{"compound": "H35C22N4O6F5", "space_group": "P-1", "method": "ML-r2SCAN+rVV10", "CBM effective mass [m₀]": 16.9}
{"compound": "Li2Cd7In7ReCl34", "space_group": "P-1, No. 2", "method": "ML-r2SCAN+rVV10", "CBM effective mass [m₀]": 2.10}
{"compound": "C3H5KN2O5", "space_group": "Pnnm, No. 58", "method": "ML-r2SCAN+rVV10", "CBM effective mass [m₀]": 5.9}
{"compound": "Si5S(AsS4)6", "space_group": "P-31c, No. 163", "method": "ML-r2SCAN+rVV10", "CBM effective mass [m₀]": 1.60}
{"compound": "Zn2SiO4", "space_group": "Pnma, No. 62", "method": "ML-HSE06 with spin-orbit coupling where it matters, over all directions", "CBM effective mass [m₀]": 0.39}
{"compound": "In2NiCoO6", "space_group": "R-3, No. 148", "method": "ML-r2SCAN+U", "CBM effective mass [m₀]": 1.93}
{"compound": "SiC2", "space_group": "P41212, No. 92", "method": "ML-r2SCAN", "CBM effective mass [m₀]": 0.79}
{"compound": "Rb2Sr3ThS6", "space_group": "C2/m", "method": "ML-r2SCAN+rVV10", "CBM effective mass [m₀]": 0.68}
{"compound": "Li2MgCrO4", "space_group": "C2/c", "method": "ML-r2SCAN+U", "CBM effective mass [m₀]": 6.7}
{"compound": "Cs5Np2Fe8O21", "space_group": "P-1, No. 2", "method": "ML-r2SCAN+U", "CBM effective mass [m₀]": 11.7}
{"compound": "Fr3P2Cl9", "space_group": "P-3m1, No. 164", "method": "ML-r2SCAN+rVV10", "CBM effective mass [m₀]": 0.60}
{"compound": "K2GeVF6", "space_group": "Fm-3m, No. 225", "method": "ML-r2SCAN+U", "CBM effective mass [m₀]": 0.95}
{"compound": "C3H10I3SO3Pb", "space_group": "C2, No. 5", "method": "ML-r2SCAN+rVV10", "CBM effective mass [m₀]": 0.83}
{"compound": "Cs18AlGa2P9", "space_group": "P21/m, No. 11", "method": "ML-r2SCAN+rVV10", "CBM effective mass [m₀]": 0.47}
{"compound": "NdTaO4", "space_group": "Pbca, No. 61", "method": "ML-r2SCAN", "CBM effective mass [m₀]": 1.34}
{"compound": "Cs2CrPu3O12", "space_group": "C2/m, No. 12", "method": "ML-r2SCAN+U", "CBM effective mass [m₀]": 3.7}
{"compound": "Ca4Al6O12Se", "space_group": "I-43m", "method": "ML-r2SCAN", "CBM effective mass [m₀]": 0.43}
{"compound": "LiGeSbF6", "space_group": "P3, No. 143", "method": "ML-r2SCAN+rVV10", "CBM effective mass [m₀]": 1.34}
{"compound": "Y11CrW12O48", "space_group": "P2/m, No. 10", "method": "ML-r2SCAN+U", "CBM effective mass [m₀]": 3.4}
{"compound": "Ba10La10Y3Sb9O48", "space_group": "Amm2, No. 38", "method": "ML-r2SCAN", "CBM effective mass [m₀]": 1.70}
{"compound": "CsKNa2Li12Si4O16", "space_group": "I4/m, No. 87", "method": "ML-r2SCAN", "CBM effective mass [m₀]": 0.55}
{"compound": "BaRhNpS3", "space_group": "Cc, No. 9", "method": "ML-r2SCAN", "CBM effective mass [m₀]": 2.8}
{"compound": "La7Gd9Si8O40", "space_group": "P1, No. 1", "method": "ML-r2SCAN", "CBM effective mass [m₀]": 30}
{"compound": "RbVS3", "space_group": "Cmc21, No. 36", "method": "ML-r2SCAN+rVV10", "CBM effective mass [m₀]": 2.19}
{"compound": "K2MnSiSnO6", "space_group": "P-1, No. 2", "method": "ML-r2SCAN", "CBM effective mass [m₀]": 0.50}
{"compound": "Ag2MnGe2S6", "space_group": "P-31m, No. 162", "method": "ML-r2SCAN", "CBM effective mass [m₀]": 0.36}
{"compound": "SnSb2TeIr2Ru2S4", "space_group": "P21, No. 4", "method": "ML-r2SCAN+rVV10", "CBM effective mass [m₀]": 1.12}
{"compound": "Fr3KCr2O8", "space_group": "P-3m1", "method": "ML-r2SCAN", "CBM effective mass [m₀]": 6.2}
{"compound": "MnSiTe3", "space_group": "I41/a, No. 88", "method": "ML-r2SCAN+U", "CBM effective mass [m₀]": 1.17}
{"compound": "KCu2Si4SbS10", "space_group": "P-1, No. 2", "method": "ML-r2SCAN, without spin-orbit coupling, over all directions", "CBM effective mass [m₀]": 1.65}
{"compound": "Pr4PtO7", "space_group": "P4122", "method": "ML-r2SCAN+rVV10", "CBM effective mass [m₀]": 0.92}
{"compound": "KLaF4", "space_group": "I41/amd, No. 141", "method": "ML-r2SCAN", "CBM effective mass [m₀]": 19.7}